Approximate values: calculated results with some random noise added.

In approximate DFT (r2SCAN), the upper-bound estimate of the three-dimensional migration energy barrier associated with nitrogen hopping between interstitial positions in GeO2 (P3_121, α-quartz, charge state +3) is 1.6 eV.
Estimated lowest energy found relative to the nearest-neighbour configuration for defects 5.13 Å apart in charge state +2 for the Hf(In)-Si(In) complex in bixbyite In2O3 (Ia-3) (approximate DFT (r2SCAN)): about 0.32 eV.
We consider the In0.8125Ga0.1875As0.1875P0.8125/InP heterojunction on a (001) InP substrate, for which the approximate HSE06+SOC valence band discontinuity ΔE_v (positive if higher in In0.8125Ga0.1875As0.1875P0.8125) is about 0.01 eV.
When the B(Ga)-V(As) complex in GaAs (remark: B_Ga–v_As can rearrange into a lower defect; v_As can rearrange into a lower defect) is treated with approximate hybrid DFT (HSE06), the pair binding energy for p-type limit, E_F = E_v (> 0 is attractive) is 0.12 eV.
Property: band offset shift (Si0.5Ge0.5 − Ge); system: substitutional Sn on Ge or Si sites at the Si0.5Ge0.5/Ge(001) interface (0.78×10¹⁴ atoms/cm²) (remark: the alloy is an ordered stand-in); approximate DFT (r2SCAN) value: 0.00 eV.
The 3D migration barrier that approximate DFT (r2SCAN) assigns to Cr migration by the interstitial mechanism in SrTiO3 (I4/mcm, tetragonal, charge +2, unpaired electrons: 4) (remark: The search reached its limit of time before it had tried every likely hop, so a lower path is likelier than usual; The lowest form's or the saddle's largest moves, in the smaller cell and then in HSE06, add up to over 0.8 Å, so HSE06's value is less sure) is 1.8 eV.
In the approximate hybrid DFT (HSE06) description of the Ge/Si(110) heterojunction with Sn on an interfacial Ge or Si site (1.59×10¹⁴ atoms/cm²), the energy with respect to the main interfacial site when replacing Si in the silicon interior is about 0.00 eV.
For the 2D heterostructure BiTeI/MoxW1−xS2 (x = 0.75), we find the approximate r2SCAN+rVV10 with HSE06 band edges conduction band discontinuity ΔE_c (positive if higher in BiTeI) to be -1.2 eV.
For the Ag(Zn)-N(O) complex in ZnO, the (2+/3+) triple donor level above the valence band at the approximate hybrid DFT (HSE06) level of theory is 0.55 eV.
Evaluating the E_mig along [0 1 0] for phosphorus hopping between interstitial positions in YF3 (Pnma, orthorhombic, charge state -1) with approximate DFT (r2SCAN) gives 0.9 eV.
Checked the approximate DFT (r2SCAN) impurity energy at the interface relative to the Si interior for Na as an interstitial at the interface of Si0.5Ge0.5 on Si(110) (0.6×10¹⁴ per cm²) (remark: the alloy is an ordered stand-in) and got -0.33 eV.
This section concerns the Li(Al)-S(N) complex in AlN, whose (1+/2+) double donor level above the valence band in approximate PBE0 is 1.10 eV.
The approximate r2SCAN+rVV10 with HSE06 band edges prediction for the valence band discontinuity ΔE_v (positive if higher in TiNb3O6) of rhombohedral TiNb3O6(10-11) deposited on tetragonal InGaSb2(100) [zincblende (110)] is about -0.87 eV.
Checked the approximate hybrid DFT (HSE06) (0/2+) transition level above the valence band for the W(Hf)-O(i) complex in ordered Hf0.5Zr0.5O2 (Pc, alloy in an ordered configuration) and got about 1.60 eV.
In the approximate hybrid DFT (HSE06) description of carbon-site boron next to silicon-site vanadium in 4H-SiC, the (1-/0) acceptor level above the valence band is about 1.97 eV.
With approximate DFT (r2SCAN), the lowest energy found relative to the nearest-neighbour configuration for defects 4.17 Å apart in charge state 0 for the N(O)-Si(Sc) complex in cubic Sc2O3 is about 0.58 eV.
Going by approximate DFT (r2SCAN), the upper-bound estimate of the three-dimensional migration energy barrier for calcium hopping between interstitial positions in TiO2 (P4_2/mnm, rutile, charge state +2) (remark: The test that the top is a first-order saddle didn't settle) should be about 2.13 eV.
In the approximate hybrid DFT (HSE06) description of the Ge/Si(110) heterojunction with Se on an interfacial Ge or Si site (1.59×10¹⁴ atoms/cm²), the impurity energy at the interface relative to the Ge interior is 0.07 eV.
